These notes report only estimates from a machine-learned model of what the named methods would give, not calculations or measurements. Some random noise has been added.

We report the ML-estimated r²SCAN minimum segregation energy (interface minus semiconductor interior, at the most favourable site) for the WGe$_2$/Si(111) heterointerface hosting an interstitial O atom (remark: an idealized interface) as 0.0 eV.
For the segregation energy for a single N atom replacing Si at the interface that SiGe(001) forms with TiSi (remark: an idealized interface), the ML-estimated r²SCAN value is -3.1 eV.
Within ML-estimated r²SCAN, the dopant segregation energy for Ru on Si(111) with Ni at an interstitial site at the interface (remark: an idealized interface) comes to -1.6 eV.
For the YB$_2$/Ge(001) heterointerface hosting a single C atom replacing Ge (remark: an idealized interface), the ML-estimated r²SCAN interface segregation energy (referenced to the dopant inside the semiconductor, negative if the best interface site attracts it) is about -0.4 eV.
The ML-estimated r²SCAN value of the interface segregation energy (referenced to the dopant inside the semiconductor, negative if the best interface site attracts it) for the Mo interstitial at an interface site in the LuSi/SiGe(001) stack (remark: an idealized interface) is -1.6 eV.
If you need the interface segregation energy for one Cr atom in an interstitial position at an interface site in the Y$_2$C/Si(001) stack (remark: an idealized interface), ML-estimated r²SCAN gives -1.8 eV.
For a substitutional Ga atom at an interface site in the LaGe (relaxed from COD 7222537)/SiGe(001) stack (remark: an idealized interface), ML-estimated r²SCAN gives the segregation energy (negative when the best interface site is more stable than a site inside the semiconductor) as -0.71 eV.
For a single Hf interstitial at the boundary between Si(001) and a film of CaBi$_2$ (relaxed from COD 7226121) (remark: an idealized interface), the segregation energy (negative when the best interface site is more stable than a site inside the semiconductor) expected from ML-estimated r²SCAN is -1.55 eV.
The minimum segregation energy (interface minus semiconductor interior, at the most favourable site) obtained with ML-estimated r²SCAN for the S_Si substitutional defect sitting between the IrGa film and the Si(110) surface (remark: an idealized interface) is -2.4 eV.
Applied to the B interstitial at the boundary between Si(001) and a film of a-Ta$_{0.6}$Si$_{0.4}$O$_{2.3}$ (remark: an idealized interface; a learned potential made the glass), ML-estimated r²SCAN gives the segregation energy (dopant energy at the best interface site minus that inside the semiconductor) as -1.3 eV.
Estimated segregation energy (energy change on moving the dopant from inside the semiconductor to its most stable interface site) for the VP$_4$/SiGe(001) interface with Mg on the Si sublattice (remark: an idealized interface) (ML-estimated r²SCAN): -2.0 eV.
Method: ML-estimated r²SCAN; property: segregation energy (dopant energy at the best interface site minus that inside the semiconductor); structure: Bi on a host lattice site at the interface between Ta$_2$B and Si(111) (remark: an idealized interface); value: -1.0 eV.
